Learned estimates of DFT results for known or invented materials (not calculations).

| Formula | Space group | Case | Method | Remark | Result |
|---|---|---|---|---|---|
| tetragonal Mg17Ga4Rh3 | #123 | - | ML-PBEsol | - | predicted E_gap 0.00 eV |
| trigonal Rb2Lu2Se3S | #156 | - | ML-r²SCAN+rVV10 | - | m_e* 0.52 m_0 |
| Co7Fe22O40 | P-1 | - | ML-r²SCAN+U | - | predicted E_gap 1.27 eV |
| amorphous Si69La31 oxide | - | - | ML-r²SCAN+rVV10 | a learned potential made the glass | mass per unit volume 3.76 g/cm3 |
| cubic Mg4Se3O | #215 | O hopping between interstitial positions, path: the easiest | ML-HSE06 on a learned potential's paths | - | E_m 0.99 eV |
| trigonal MgSe2O6F2 | #147 | - | ML-r²SCAN+rVV10 | - | hole effective mass 7.4 m_0 |
| monoclinic Na2Ni3S8 | #12 | - | ML-r²SCAN+rVV10 | - | hole effective mass 2.33 m_0 |
| orthorhombic La3Mn5Ru4(011) slab | #51 | - | ML-r²SCAN+rVV10 | - | work function φ 2.97 eV |
| Sm3Sc4Al9Zn4Pb6O34 | P21/m | - | ML-r2SCAN | - | bulk modulus B_0 142 GPa |
| AlSbSiO6 | P42nm | - | ML-r²SCAN, without spin-orbit coupling, over all directions | - | m_e* 0.41 m_0 |
| tetragonal Li4AlB8(112) slab | #139 | - | ML-RPBE | - | adsorption energy of OH calculated with the RPBE functional -1.59 eV |
| orthorhombic Zr4CuGa3 | #25 | - | ML-r2SCAN | - | bulk modulus B_0 122 GPa |
| triclinic Hg2W2O7 | #2 | temp. 300 K | ML-r2SCAN | - | isotopically pure κ_ph 2.21 W/mK |
| Be3Co9Si4Ge2 | P-3m1 | - | ML-r2SCAN | - | ΔH_f -0.31 eV per atom |
| KCoO2 | P21/c | - | ML-r²SCAN+U and HSE06 | - | optical permittivity ε_opt 3.62 |
| In3CrO6 | Cmc21 | - | ML-r2SCAN | - | m_e* 0.29 m_0 |